# Machine-learning estimates for possibly hypothetical materials (not calculations)

Calculations on a-Co35Fe33Nb16Si16 (at.%) with ML-DFT-r2SCAN (remark: a learned potential made the glass) yield a ΔE_form of -0.1 eV/atom.
With ML-r2SCAN+rVV10, we obtain for amorphous hafnium aluminum zirconium silicon oxide (Hf₀.₄₁Al₀.₂₄Zr₀.₂₂Si₀.₁₃O₁.₈₈) (remark: a learned potential made the glass) a ΔE_form of -3.5 eV/atom.
Calculations on non-crystalline Ti0.41Y0.42Pb0.17O0.95N0.45 with ML-r2SCAN+rVV10 (remark: a learned potential made the glass) yield a ΔE_form of -2.8 eV/atom.
Calculations on amorphous Sc39La32Zr29 oxide with ML-r2SCAN+rVV10 (remark: a learned potential made the glass) yield a ΔE_form of -3.7 eV/atom.
With ML-r2SCAN+rVV10, we obtain for non-crystalline ZnO–In2O3–SnO2 (63.3 mol% ZnO, 13 mol% In2O3, 23.7 mol% SnO2) (remark: a learned potential made the glass) a ΔE_form of -1.7 eV/atom.
With ML-r2SCAN+rVV10, we obtain for non-crystalline Si0.87Ca0.13O1.31N0.37 (remark: a learned potential made the glass) a ΔE_form of -2.5 eV/atom.
With ML-r2SCAN+rVV10, we obtain for non-crystalline C89H11 (2.651 g/cm3) (remark: a learned potential made the glass) a ΔE_form of 0.5 eV/atom.
Calculations on amorphous W oxynitride with 28% N with ML-r2SCAN+rVV10 (remark: a learned potential made the glass) yield a ΔE_form of -1.8 eV/atom.
With ML-DFT-r2SCAN, we obtain for a-Zr54Mo34Ni12 (at.%) (remark: a learned potential made the glass) a ΔE_form of 0.1 eV/atom.
Calculations on amorphous Sb16S59Se25 with ML-r2SCAN+rVV10 (remark: a learned potential made the glass) yield a ΔE_form of 0.0 eV/atom.
Calculations on non-crystalline (Al2O3)0.299(TiO2)0.312(WO3)0.299(SiO2)0.091 with ML-r2SCAN+rVV10 (remark: a learned potential made the glass) yield a ΔE_form of -2.9 eV/atom.
With ML-r2SCAN+rVV10, we obtain for amorphous B57Fe34Al9 oxide (remark: a learned potential made the glass) a ΔE_form of -2.5 eV/atom.
Calculations on amorphous Sn66Zn25Ga9 oxide with ML-r2SCAN+rVV10 (remark: a learned potential made the glass) yield a ΔE_form of -1.7 eV/atom.
Calculations on non-crystalline (ZnO)0.65(WO3)0.22(ZrO2)0.07(GeO2)0.06 with ML-r2SCAN+rVV10 (remark: a learned potential made the glass) yield a ΔE_form of -2.0 eV/atom.
Calculations on non-crystalline (CaO)0.56(SiO2)0.44 with ML-r2SCAN+rVV10 (remark: a learned potential made the glass) yield a ΔE_form of -3.2 eV/atom.
Calculations on non-crystalline (Al2O3)0.538(HfO2)0.246(SiO2)0.215 with ML-r2SCAN+rVV10 (remark: a learned potential made the glass) yield a ΔE_form of -3.3 eV/atom.
Calculations on non-crystalline Zr41Si20B29P10 (at.%) with ML-DFT-r2SCAN (remark: a learned potential made the glass) yield a ΔE_form of -0.6 eV/atom.
Calculations on amorphous Sr40Se60 with ML-r2SCAN+rVV10 (remark: a learned potential made the glass) yield a ΔE_form of -1.6 eV/atom.
With ML-r2SCAN+rVV10, we obtain for non-crystalline C84Si9H7 (2.803 g/cm3) (remark: a learned potential made the glass) a ΔE_form of 0.5 eV/atom.
Calculations on non-crystalline Si19Te26Se55 (at.%) with ML-r2SCAN+rVV10 (remark: a learned potential made the glass) yield a ΔE_form of -0.2 eV/atom.
Calculations on amorphous Ti60Sb25Mg15 oxide with ML-r2SCAN+rVV10 (remark: a learned potential made the glass) yield a ΔE_form of -2.8 eV/atom.
Calculations on amorphous Zr64Hf36 oxynitride with 20% N with ML-r2SCAN+rVV10 (remark: a learned potential made the glass) yield a ΔE_form of -3.3 eV/atom.
Calculations on non-crystalline (ZrO2)0.71(Y2O3)0.168(B2O3)0.09(P2O5)0.032 with ML-r2SCAN+rVV10 (remark: a learned potential made the glass) yield a ΔE_form of -3.5 eV/atom.
Calculations on non-crystalline (TeO2)0.579(SnO2)0.221(WO3)0.147(Al2O3)0.053 with ML-r2SCAN+rVV10 (remark: a learned potential made the glass) yield a ΔE_form of -1.6 eV/atom.
With ML-r2SCAN+rVV10, we obtain for amorphous P73B14Ba13 oxide (remark: a learned potential made the glass) a ΔE_form of -2.5 eV/atom.
With ML-r2SCAN+rVV10, we obtain for amorphous Ge49Mg22Te29 (remark: a learned potential made the glass) a ΔE_form of -0.2 eV/atom.
With ML-r2SCAN+rVV10, we obtain for amorphous Ni55Hf45 oxide (remark: a learned potential made the glass) a ΔE_form of -2.8 eV/atom.
Calculations on non-crystalline (ZnO)0.507(In2O3)0.216(Al2O3)0.157(Ga2O3)0.119 with ML-r2SCAN+rVV10 (remark: a learned potential made the glass) yield a ΔE_form of -2.1 eV/atom.
Calculations on amorphous In64Ni36 oxide with ML-r2SCAN+rVV10 (remark: a learned potential made the glass) yield a ΔE_form of -1.7 eV/atom.
With ML-r2SCAN+rVV10, we obtain for non-crystalline SnO2–Ga2O3–SiO2 (86.8 mol% SnO2, 9.9 mol% Ga2O3, 3.3 mol% SiO2) (remark: a learned potential made the glass) a ΔE_form of -1.8 eV/atom.
With ML-r2SCAN+rVV10, we obtain for non-crystalline Al0.74Si0.26O0.88N0.5 (remark: a learned potential made the glass) a ΔE_form of -2.4 eV/atom.
With ML-r2SCAN+rVV10, we obtain for amorphous Si78Ta22 oxide (remark: a learned potential made the glass) a ΔE_form of -3.0 eV/atom.